Estimates, from a fitted model

Table. ML-estimated enthalpy of formation from the elements [eV/atom].
SmO2: -3.27
Cu3Mg: -0.09
TaMo2 (Fd-3m): -0.07
Al4Ti10Mo2C15: -0.70
NaBi4F13: -2.46
Nd2Au5Rh: -0.65
Nd5Mg3: -0.12
BaV2S6: -1.19
HoAl4Pd: -0.65
NaEuF4: -3.81
HgBr2O6: -0.13
ErAl4B: -0.35
Al3La5: -0.39
Rh(MnIn)6: -0.12
La2AlCrP2S11: -1.24
HfAl1.3Zn1.7: -0.44
HoIO: -3.01
Hf3As2: -1.02
F5Ni3: -2.15
K3As5O14: -1.69
CaMgO2: -3.18
Hg2Bi: -0.01
Rb4HgBr6: -1.64
Rb4Cu5O9: -1.08